These calculated values have been blurred a little, so none is exact.

Using approximate HSE06, we find that the E(3+/+) - E_VBM for a pair made of substitutional N on the O site and substitutional Ge on the Y site in bixbyite Y₂O₃ is 2.25 eV.
With approximate r2SCAN, the bulk-to-interface segregation energy ΔE_seg (In₀.₅Ga₀.₅P bulk reference) for substitutional Mg on the Al, Ga or In site at the In₀.₅Al₀.₅P/In₀.₅Ga₀.₅P(001) heterointerface (1.55×10¹⁴ per cm²) is 0.00 eV.
System: SnS on MoTeSe (remark: this method failed a lab check: barrier for holes); functional: approximate r2SCAN+rVV10 with HSE06 band edges; valence band lineup (MoTeSe measured from SnS): about -0.64 eV.
In the approximate r2SCAN description of interstitial He (Heᵢ) diffusion in polar orthorhombic HfO₂ (net charge 0), the upper-bound migration barrier for 3D percolation is 1.52 eV.
What does approximate r2SCAN give for the energy of an interstitial in Si away from the interface, relative to the main interface site of interstitial Br at the Ge/Si(111) interface (1.95×10¹⁴ per cm²) (remark: another sort of site lies lower)? about 0.52 eV.
Approximate r2SCAN (Ansatz, on a learned potential's structure, mesh ang: 32) | a Σ11(332) grain boundary in molybdenum with host atoms replaced by oxygen at the most spacious site and by sulfur at the most crowded site | average segregation energy per defect | -1.2 eV
